Machine-learning estimates, not calculations

We ran surrogate r²SCAN+rVV10 on cubic LaB₆(111) covered by β-Mo₂N(001) and found that its W_sep is 2.18 J/m2.

When orthorhombic ScGe(001) covered by tetragonal TaO₂(110) is calculated with surrogate r²SCAN+rVV10, the W_sep is 1.7 J/m2.

When AlB2-type ThNi₂(0001) covered by β-W(111) is calculated with surrogate r²SCAN+rVV10, the W_sep is 5.93 J/m2.

When tetragonal YSi₂(001) covered by rhombohedral LaCuO₃(011̄2) is calculated with surrogate r²SCAN+rVV10, the W_sep is 6 J/m2.

When R-3m Bi(0001) on P-3m1 Sm2O2S(01-11) is calculated with surrogate r²SCAN+rVV10 (remark: this method failed a lab check: work of separation), the W_sep is 0.28 J/m2.

We ran surrogate r²SCAN+rVV10 on rhombohedral MgPSe₃(0001) covered by hexagonal Co(0001) (remark: this method failed a lab check: work of separation) and found that its W_sep is 1.39 J/m2.

We ran surrogate r²SCAN+rVV10 on cubic AlAs(111)A covered by trigonal Pr₂O₂Se(0001) and found that its W_sep is 1.75 J/m2.

We ran surrogate r²SCAN+rVV10 on Hf(0001)/C-terminated ζ-Fe2N-type W₂C(110) (remark: this method has passed no lab check, and failed one on pairs that react) and found that its W_sep is 4.79 J/m2.

When rhombohedral NaInSe₂(011̄2) covered by hexagonal Ru(0001) is calculated with surrogate r²SCAN+rVV10 (remark: this method failed a lab check: work of separation), the W_sep is 2.03 J/m2.

We ran surrogate r²SCAN+rVV10 on PuBr3-type DyCl₃(001) covered by orthorhombic YGe₃(021) (remark: this method failed a lab check: work of separation) and found that its W_sep is 0.46 J/m2.

When Im-3m Nb(100) on R-3m RbDyS2(10-11) is calculated with surrogate r²SCAN+rVV10 (remark: this method failed a lab check: work of separation), the W_sep is 1.52 J/m2.

When orthorhombic FeB(001) covered by rhombohedral Pd₂₀Te₇(112̄0) is calculated with surrogate r²SCAN+rVV10, the W_sep is 2.55 J/m2.